ML-r2SCAN+rVV10 gives TiTePt (P3m1) an interband ε2 at 5 eV of 8.6.
ML-r2SCAN gives La2Hf2ZrNi6 (R-3m) an interband ε2 at 5 eV of 8.6.
ML-r2SCAN predicts that CaAg6Au6 (Immm) has an interband ε2 at 5 eV of 4.47.
ML-r2SCAN predicts that MnCoSi4Ga2 (P4/mmm) has an interband ε2 at 5 eV of 16.0.
ML-r2SCAN predicts that YPt2ZnSi (P4/nmm) has an interband ε2 at 5 eV of 7.22.
ML-r2SCAN gives Th6CoIn2C (R-3) an interband ε2 at 5 eV of 7.68.
ML-r2SCAN gives SrLa2Mg6 (P6/mmm) an interband ε2 at 5 eV of 3.39.
ML-r2SCAN gives LaWB4 (P6/mmm) an interband ε2 at 5 eV of 9.6.
ML-r2SCAN predicts that MgSc3In2Ir3Pt3 (Cm) has an interband ε2 at 5 eV of 10.9.
ML-r2SCAN predicts that ScTiSbGa (C2/m) has an interband ε2 at 5 eV of 10.7.
ML-r2SCAN gives Nb8Ir (I4/mmm) an interband ε2 at 5 eV of 17.8.
ML-r2SCAN predicts that Sr3F2Ge2 (C2/m) has an interband ε2 at 5 eV of 4.14.
ML-r2SCAN+rVV10 predicts that In3Te (Imm2) has an interband ε2 at 5 eV of 3.73.
ML-r2SCAN predicts that Ti2Co3In2 (R-3m) has an interband ε2 at 5 eV of 9.4.
ML-r2SCAN predicts that Sr2YPdPt3 (R3m) has an interband ε2 at 5 eV of 6.04.
ML-r2SCAN gives Sc3NbN4 (Cmmm) an interband ε2 at 5 eV of 6.02.
ML-r2SCAN gives Ti3TaGe2 (Cmmm) an interband ε2 at 5 eV of 10.6.
ML-r2SCAN predicts that IrAgGa (I4mm) has an interband ε2 at 5 eV of 8.38.
ML-r2SCAN gives Sc3MnNi4 (R-3m) an interband ε2 at 5 eV of 10.0.
ML-r2SCAN gives InYAg4 (I-4m2) an interband ε2 at 5 eV of 5.12.
ML-r2SCAN predicts that Ti8Al7ZnCu8AgAu7 (F-43m) has an interband ε2 at 5 eV of 10.2.
ML-r2SCAN gives ThFe2Sb7P2 (I4/mmm) an interband ε2 at 5 eV of 9.1.
ML-r2SCAN predicts that La12Ir6Sn (Im-3) has an interband ε2 at 5 eV of 7.85.
ML-r2SCAN+rVV10 gives Sr2Al2Sb (C2/m) an interband ε2 at 5 eV of 5.79.
ML-r2SCAN gives RhNi5Os6 (F-43m) an interband ε2 at 5 eV of 7.74.
ML-r2SCAN gives Y3PtAg2 (Cmmm) an interband ε2 at 5 eV of 7.34.
ML-r2SCAN predicts that Hf8Zn2As (Immm) has an interband ε2 at 5 eV of 8.19.
ML-r2SCAN predicts that Mn3Sn (Pm-3n) has an interband ε2 at 5 eV of 8.9.
ML-r2SCAN predicts that GaCo8AsPd (P21) has an interband ε2 at 5 eV of 6.95.
ML-r2SCAN predicts that LaMnMoPt2 (Cmmm) has an interband ε2 at 5 eV of 9.2.
ML-r2SCAN gives Al2B3 (P-1) an interband ε2 at 5 eV of 8.7.
ML-r2SCAN predicts that Ba2AuIn5 (Cmcm) has an interband ε2 at 5 eV of 4.07.